Note: every value here is a machine-learned estimate of the named method's result; none was calculated or measured. Some random noise has been added.

Based on surrogate r2SCAN+rVV10, the relaxed work of separation (cost per unit area of detaching the film, with the impurity on the more favourable face) for the Os(0001)-on-MoN(0001) (δ-MoN structure) interface carrying S at a coverage of 2/3 ML (remark: this method has passed no lab check, and failed one on pairs that react) is estimated at 1.1 J/m2.
In this work, the interstitial trapping energy for an interstitial S atom trapped by a dopant-vacancy complex of composition C3V in Ge (Fd-3m) (remark: all defects neutral) at the surrogate HSE06 level is 3.5 eV.
The value we adopt for the surrogate r2SCAN relaxed work of separation (impurity left on the energetically preferred surface) of the Na(110)/N-ended TaN(0001) (tungsten carbide structure) stack with 4.5 atoms/nm² of H between the layers (remark: not checked against measurements) is 1.5 J/m².
For the relaxed work of adhesion for the W(110)-on-Ta2B(101) (CuAl2 structure) interface carrying a sheet density of 8.0e14 O atoms per cm² (remark: this method has passed no lab check, and failed one on pairs that react), the surrogate r2SCAN+rVV10 value is 2.40 J/m².
Surrogate r2SCAN | Pt at an interstitial site at an interface site in the Cd/Si(110) stack (remark: an idealized interface) | dopant segregation energy (positive if the dopant prefers the semiconductor interior to every interface site) | about -1.66 eV
Our surrogate HSE06 estimate of the pair binding energy for a complex of the B_i defect and a single Mn interstitial at nearest-neighbour separation in Ge (Fd-3m) (remark: all defects neutral) is 2.7 eV.
